Estimated by a model fitted to DFT

[ML-r²SCAN+rVV10] I-4 Cu2ZnSnSe4(100) on I41/a CaWO4(001): work of separation = 0.33 J/m²
[ML-r²SCAN+rVV10] SnS(100) (Pnma) covered by YPt3(111) (Pm-3m) (remark: this method failed a lab check: work of separation): work of separation = 1.7 J/m²
[ML-r²SCAN+rVV10] Ti2InN(0001) (P63/mmc) covered by YIr2(110) (Fd-3m): work of separation = 5 J/m²
[ML-r²SCAN+rVV10] La2O3(110) (Ia-3) covered by LaRu2(110) (Fd-3m) (remark: this method failed a lab check: work of separation): work of separation = 1.43 J/m²
[ML-r²SCAN+rVV10] PdHg(110) (P4/mmm) covered by La(0001) (P63/mmc): work of separation = 2.41 J/m²
[ML-r²SCAN+rVV10] Ta3N5(001) (Cmcm) covered by KErS2(0001) (R-3m): work of separation = 0.6 J/m²
[ML-r²SCAN+rVV10] CrB(010) (Cmcm) covered by Rh(100) (Fm-3m): work of separation = 5.33 J/m²
[ML-r²SCAN+rVV10] Mg(0001) (P63/mmc) covered by Mo3Ga(110) (Pm-3n): work of separation = 2.71 J/m²
[ML-r²SCAN+rVV10] Pt(110) (Fm-3m) covered by ScAl3(110) (Pm-3m): work of separation = 6.46 J/m²
[ML-r²SCAN+rVV10] ZrS(001) (P4/nmm) covered by Ni(100) (Fm-3m): work of separation = 2.53 J/m²
[ML-r²SCAN+rVV10] IrGe4(0001) (P3121) covered by MoSi2(001) (I4/mmm): work of separation = 2.56 J/m²
[ML-r²SCAN+rVV10] InP(100) (F-43m) covered by BeTe(110) (F-43m): work of separation = 1.03 J/m²